{"formula": "amorphous Mg0.6Ti0.4O1.4 on 4H-SiC", "xc": "ML-r²SCAN with hybrid band edges", "remark": "a learned potential made the glass; this method failed a lab check", "electron injection barrier [eV]": -0.03}